crystal  symmetry  system  functional  result
orthorhombic Na2Sc3Sn5  #36  -  ML-DFT-r2SCAN  modulus of elasticity in tension 59 GPa
Zr6IrIn  R-3  -  ML-DFT-r2SCAN  formation energy E_f calculated with spin–orbit coupling (SOC) -0.37 eV per atom
monoclinic La2ZnVO6  #14  -  ML-r2SCAN+U  hydrostatic bulk modulus 164 GPa
Ca2CuBi  P4/mmm  -  ML-r2SCAN+rVV10  electronic DOS at the Fermi energy 0.287 per eV per atom
monoclinic Ba2LaAg5O6  #12  -  ML-DFT-r2SCAN  predicted band-gap energy (incl. SOC) 1.64 eV
trigonal ScAg2InO4  #164  T/K = 300  ML-DFT-r2SCAN  thermal-conductivity-weighted median phonon group velocity 3.15 km/s
film of Tl(0001) on HfC(001)  -  -  ML-r2SCAN+rVV10  equilibrium interface separation d_eq 2.74 Å
monoclinic K3Na3Al6Te2Se6S4  #15  -  ML-r2SCAN+rVV10  V/N 27.0 Å^3/atom
trigonal strontium phosphide (Sr3P2)  #164  -  ML-r2SCAN+rVV10 shifted to the HSE06 gap  absorption threshold for vertical transitions at α = 1 μm⁻¹ 1.92 eV
I4/mmm Rb2CaH4(001) on P-4m2 Ga2AsP(100) [zincblende (110)]  -  -  ML-r2SCAN+rVV10  interfacial dipole energy -2.15 eV
tetragonal Sc8As3P3S  #83  -  ML-DFT-r2SCAN  fraction of incident sunlight absorbed by an opaque specimen 61.2 %
cubic rubidium magnesium fluoride (RbMgF3)  #221  -  ML-DFT-r2SCAN  F_vib including zero-point energy at 50 K 46.1 meV/atom
Tc16N21  P3  -  ML-DFT-r2SCAN  crystal density 8.12 g cm⁻³
SrYMg5GaAg  Cmmm  -  ML-DFT-r2SCAN  plasmonic quality factor −ε_1/ε_2 at 633 nm 0.45
Y3Ga5O12 garnet  -  T/K = 300  ML-DFT-r2SCAN  thermal-conductivity-weighted median phonon group velocity 3.77 km/s
Rh(111) on HfGeO4(001) (scheelite structure)  -  -  ML-r2SCAN+rVV10  equilibrium interface separation d_eq 1.92 Å